Estimated by a model fitted to DFT

ErAs (100)/CuAl2 (101) interface / ML-estimated r2SCAN+rVV10 / work of separation: 1.39 J/m²
Sc5Ge3 (0001)/Al (100) interface / ML-estimated r2SCAN+rVV10 / work of separation: 2.32 J/m²
Mo3B2 (100)/SrSn (010) interface / ML-estimated r2SCAN+rVV10 / work of separation: 1.84 J/m²
Rh (001) in contact with ZrN (110) / ML-estimated r2SCAN+rVV10 (remark: this method has passed no lab check, and failed one on pairs that react) / work of separation: 4.58 J/m²